Estimates from a network trained on simulations for possibly hypothetical materials.

Crystal, Space group, Theory, Mean LO phonon frequency ωLO [meV]
Zn₂Pd₃O₈, C2/m, ML-r2SCAN, 50.5
K3Rb3Cr3S4O8, P21/m, ML-r2SCAN, 23.0